Surrogate-model predictions for known or invented materials (not simulated directly):

Ag3Rh/a-ZrO2 interface / ML-r2SCAN (remark: a learned potential made the glass; this method failed a lab check) / metal gate effective work function 4.22 eV
cubic cesium potassium chromium chloride Cs2KCrCl6 in Fm-3m / ML-r2SCAN+U+rVV10 / electron effective mass m* 3.0 m₀
Fe0.71Cr0.1Zr0.05P0.14 metallic glass / ML-r2SCAN (remark: a learned potential made the glass) / formation energy -0.04 eV atom⁻¹
junction between β-Al0.5In0.25Ga1.25O3 and β-(AlxGa1−x)2O3 (x = 0.75) (substrate: β-Ga2O3(010)) / an ML model of a dielectric-dependent hybrid + SOC (remark: this method failed a lab check) / conduction band offset (second layer relative to the first layer) 1.24 eV
LaIn3O6 in P21/c / ML-r2SCAN / total (electronic + ionic) dielectric constant 23.3
rhombohedral magnesium scandium aluminum oxide MgScAlO4 in R3m / ML-r2SCAN+rVV10 / bulk modulus 181 GPa
Hf2Cu/diamond(111) metal-semiconductor junction / ML-r2SCAN with HSE06 band edges (remark: this method failed a lab check) / electron Schottky barrier 4.13 eV
a-Ga0.09Si0.2Te0.71 / ML-r2SCAN with HSE06's shift (remark: a learned potential made the glass; this method failed a lab check) / estimated Tauc band gap 0.96 eV
tetragonal HfIn2Ga2Sb2PTe2 in I-4m2 / ML-r2SCAN+rVV10 / bulk modulus 52 GPa
tetragonal HfTi7Te8As2C2 in I4/mmm / ML-r2SCAN / bulk modulus 43.4 GPa
bilayer NiTe / ML-r2SCAN+rVV10 (remark: this method failed a lab check) / ideal work of separation 0.607 J/m2
TiPt5Si in I4/mmm, (101) surface / ML-r2SCAN / workfunction 4.95 eV